monoclinic Cr3Ga3O8 (C2/m) was studied in ML-r2SCAN+U and HSE06, where its total (electronic + ionic) dielectric constant equals 9.8.
monoclinic As3Se2 (C2/m) was studied in ML-HSE06 hybrid DFT, where its predicted energy gap equals 0.44 eV.
Within an ML model of a dielectric-dependent hybrid + spin-orbit coupling, the Ba0.5Pb0.5HfO3/PbZrO3 heterojunction, (001) orientation, at the in-plane lattice constant of PrScO3 (remark: this method failed a lab check) is found to have a ΔE_v (Ba0.5Pb0.5HfO3 relative to PbZrO3) of -0.30 eV.
the InAs/In0.3125Al0.6875As0.9375P0.0625 heterojunction, (001) orientation, at the in-plane lattice constant of InP was studied in ML-HSE06 + spin-orbit coupling (remark: this method failed a lab check), where its ΔE_v (InAs relative to In0.3125Al0.6875As0.9375P0.0625) equals 0.43 eV.
HfSn on Ge(001) was studied in ML-r2SCAN with HSE06 band edges (remark: this method failed a lab check), where its n-type Schottky barrier equals 0.48 eV.
a-SiO2/a-HfO2 (oxide layer: 75% Dy + 25% Sm) was studied in ML-r2SCAN meta-GGA (remark: a learned potential made the glass; this method failed a lab check; the HfO2 is largely crystalline), where its V_t shift equals -0.415 V.
Within ML-r2SCAN meta-GGA, Sr3Cu18Sb4As4 (I-4m2) is found to have a bulk modulus B_0 of 91 GPa.
Within an ML model of a dielectric-dependent hybrid + spin-orbit coupling, the Ba0.5Pb0.5SnO3/SrSnO3 heterojunction, (001) orientation, at the in-plane lattice constant of BaTiO3 (remark: this method failed a lab check) is found to have a ΔE_v (Ba0.5Pb0.5SnO3 relative to SrSnO3) of 0.77 eV.
Within ML-r2SCAN meta-GGA, ScGe on 4H-SiC(000-1) is found to have an interfacial energy σ of 1.72 J/m².
Within ML-r2SCAN meta-GGA, triclinic ordered Ti2Ta0.5Nb0.5(021) surface (P-1) is found to have a vacuum work function of 3.91 eV.
monoclinic ZnLi2O3 (P21/c) was studied in ML-r2SCAN meta-GGA, where its bulk modulus B_0 equals 92 GPa.
Within ML-r2SCAN meta-GGA, orthorhombic Cu3Y2 (Imm2) is found to have an enthalpy of formation of -0.21 eV per atom.
orthorhombic WRaO3F2 (Ama2) was studied in ML-HSE06 hybrid DFT, where its optical dielectric constant equals 2.96.
Within ML-HSE06 hybrid DFT, amorphous silicon strontium oxide (Si0.79Sr0.21O1.79) (remark: a learned potential made the glass) is found to have a predicted bandgap with tail states of 5.42 eV.
Re(0001) on Si-ended Ti3SiC2(0001) (312 MAX structure) was studied in ML-r2SCAN+rVV10 (remark: this method failed a lab check), where its work of separation equals 4.58 J/m².
Within ML-r2SCAN+rVV10, C2/c Pd5B2(11-1) on P21/m ZrS3(001) (remark: this method failed a lab check) is found to have a work of separation of 1.27 J/m².
Within ML-r2SCAN meta-GGA, Ni4Si3 (I-43d) is found to have a predicted energy gap of 0.00 eV.
Mg(10-10)/ML HfSe2 was studied in ML-r2SCAN+rVV10 with HSE06 band edges (remark: this method failed a lab check), where its n-type Schottky barrier equals 0.16 eV.
Within ML-r2SCAN+rVV10, monoclinic Ge10H22N2Se4Mg (C2/c) is found to have a valence-band hole effective mass of 3.16 m₀.
orthorhombic BiSCl (Pnma) was studied in ML-r2SCAN+rVV10, where its valence-band hole effective mass equals 1.51 m₀.
the HfRh3–Ge(111) interface was studied in ML-r2SCAN with HSE06 band edges (remark: this method failed a lab check), where its n-type Schottky barrier equals 0.65 eV.
Within ML-r2SCAN+rVV10, triclinic C18F18Br2O10 (P-1) is found to have a valence-band hole effective mass of 9.7 m₀.
monoclinic Ag2Ta4GeO13 (P21) was studied in ML-DD-RSH-CAM with spin-orbit coupling, where its predicted energy gap equals 4.77 eV.
Pnma CaTiO3(010) on F-43m GaAs(110) was studied in ML-r2SCAN+rVV10 (remark: this method failed a lab check), where its work of separation equals 0.67 J/m².
Within ML-r2SCAN+rVV10 with HSE06 band edges, the YOF(0001)/ZnF2(100) interface is found to have a ΔE_v (YOF relative to ZnF2) of 1.98 eV.
P0.6Zr0.4O2.3/ML MoS2 was studied in ML-r2SCAN with hybrid band edges (remark: a learned potential made the glass; this method failed a lab check), where its electron tunneling barrier equals 2.23 eV.
The (100) surface of Na2VSbSe2S3 (Ama2) was studied in an ML model of the study of adsorption in HSE06+D4 (starting from r2SCAN+rVV10's structures), where its hydrogen adsorption energy E_ads at the HSE06-D4 level equals -0.14 eV.
tetragonal CuTlS2(110) surface (I-42d) was studied in ML-r2SCAN meta-GGA, where its E_surf equals 0.38 J/m².
tetragonal Sr6N2Te3(001) surface (I4/mmm) was studied in ML-RPBE, where its DFT (RPBE) adsorption energy for C* equals 3.80 eV.
BaWO4 (P21/m) was studied in ML-r2SCAN+U, where its effective mass of electrons equals 2.03 m₀.
trigonal MnNiSrF6 (P312) was studied in ML-r2SCAN+U (remark: without LO-TO splitting), where its top zone-centre optical mode equals 452 cm⁻¹.
Within ML-r2SCAN+rVV10, trigonal AgNaAs2O4(01-14) surface (P-3m1) is found to have an E_surf of 0.37 J/m².